About these data: all values are estimated by a machine-learned model of the named method and are neither calculated nor measured. Some random noise has been added.

For the pair binding strength (energy by which the neutral pair lies below its separate neutral constituents) of the 1NN complex of interstitial Hf with the Cr_Si substitutional defect in Si2N2O (Cmc21), estimated HSE06 yields about 6.0 eV.
Estimated HSE06 | rutile SnO2 containing Pt substituting for Sn and B substituting for Sn as nearest neighbours | binding energy (drop in energy from two distant neutral defects to one neutral pair) | 0.3 eV
For the defect in silicon made by adding a single C interstitial to a dopant-vacancy complex of composition PV, the sequential binding energy (energy with which the preformed neutral cluster holds one further neutral interstitial) at the estimated HSE06 level of theory is 4.6 eV.
The estimated r2SCAN number for the dopant segregation energy (positive if the dopant prefers the semiconductor interior to every interface site) of an extra Zr atom between lattice sites at the interface between Mo3Si and SiGe(110) (remark: an idealized interface) is -2.8 eV.
Checked the estimated r2SCAN relaxed separation energy per unit area for a layer of Cr(110) on a substrate of C-ended WC(0001) (tungsten carbide structure) with 2.7 atoms of S per square nanometre sandwiched between them (remark: not checked against measurements) and got 6.1 J/m2.
Estimated r2SCAN predicts the bulk-to-interface transfer energy (dopant energy at the best interface site minus that in the semiconductor) for the Mo interstitial at the interface that Si(001) forms with ScRu (remark: an idealized interface) to be -1.7 eV.
The estimated r2SCAN data give the best-site segregation energy (interface minus semiconductor interior) for the Pt2Sn3/Si(001) interface with C on the Si sublattice (remark: an idealized interface) as -0.15 eV.
Entry for an interface holding S at 1/2 monolayer coverage between Pt(111) and delafossite-type PdCoO2(01-12) (remark: this method has passed no lab check, and failed one on pairs that react): estimated r2SCAN+rVV10 relaxed work of adhesion = 0.9 J/m².
The estimated HSE06 number for the neutral complex binding energy of Br on a host lattice site in the first coordination shell of a single Mg atom replacing Ge in Ge is 2.62 eV.
